Neither calculated nor measured, every value below is a machine-learned model's estimate of what the named method would find. Some random noise has been added.

For substitutional B at the Si(111) face beneath a layer of ErAu (relaxed from COD 1510124) (remark: an idealized interface), the surrogate r2SCAN meta-GGA best-site segregation energy (interface minus semiconductor interior) is -0.8 eV.
For reference, the surrogate HSE06 hybrid DFT association energy (energy cost of separating the pair) for neutral defects for the (Na$_\text{Si}$–Fe$_\text{i}$) defect complex in zinc-blende Si$_{0.5}$Ge$_{0.5}$ (F$\bar{4}$3m, modeled as an ordered alloy) is 1.9 eV.
Here the E<sub>bind</sub> (energy cost of separating the pair) for neutral pair from neutral constituents for a Cd<sub>Al</sub>-V<sub>La</sub> pair in rhombohedral LaAlO<sub>3</sub> (R-3c, rhombohedral) is given by surrogate HSE06 hybrid DFT as about -0.5 eV.
If you need the interface segregation energy for a substitutional B atom located at the SiGe(110)/Tm boundary (remark: an idealized interface), surrogate r2SCAN meta-GGA gives -0.79 eV.
System: Sc occupying one Mo site in the first coordination shell of P at a site normally held by Mo in monolayer MoS₂; functional: surrogate HSE06 hybrid DFT; defect-pair binding energy (all species neutral, positive for attraction): about 1.58 eV.
Result for a layer of Au(111) on a substrate of zinc blende-structured SiC(110) with S at a dose of 6.4e14 cm^-2 sandwiched between them (remark: this method failed its lab check), surrogate r2SCAN+rVV10 level, interfacial work of separation: 0.36 J/m^2.
